Predictions of a model fitted to DFT for materials that may not exist:

* VCu3P2 (space group Cm): ML-r2SCAN+rVV10 λ_dip (reflectance) 532 nm
* Ba2ZnIn (space group Fm-3m): ML-DFT (r2SCAN) λ_dip (reflectance) 715 nm
* ScNi4Zn (space group F-43m): ML-DFT (r2SCAN) λ_dip (reflectance) 425 nm
* B8FeNi3 (space group P4/mmm): ML-DFT (r2SCAN) λ_dip (reflectance) 500 nm
* Fe2HfAl (space group Fm-3m): ML-DFT (r2SCAN) λ_dip (reflectance) 468 nm
* BaLaMg2 (space group Pmn2_1): ML-DFT (r2SCAN) λ_dip (reflectance) 493 nm
* GeTaSe2 (space group P63/mmc): ML-DFT (r2SCAN) λ_dip (reflectance) 499 nm
* SrAu2SbGe (space group I4mm): ML-DFT (r2SCAN) λ_dip (reflectance) 678 nm
* HfRu4Zn2Sb (space group P4/mmm): ML-DFT (r2SCAN) λ_dip (reflectance) 667 nm
* Y3Al9Cu6Si3Sn (space group R-3m): ML-DFT (r2SCAN) λ_dip (reflectance) 587 nm
* CaPt6Al (space group P4/mmm): ML-DFT (r2SCAN) λ_dip (reflectance) 659 nm
* TiIr4Zn3 (space group I4/mmm): ML-DFT (r2SCAN) λ_dip (reflectance) 696 nm
* Hf2Mn2Al5MoW28 (space group P4/mmm): ML-DFT (r2SCAN) λ_dip (reflectance) 442 nm
* SrYInGaHg (space group Cmmm): ML-DFT (r2SCAN) λ_dip (reflectance) 491 nm
* HfTiC (space group C2/m): ML-DFT (r2SCAN) λ_dip (reflectance) 461 nm
* Pd5Ag4 (space group I4/mmm): ML-DFT (r2SCAN) λ_dip (reflectance) 459 nm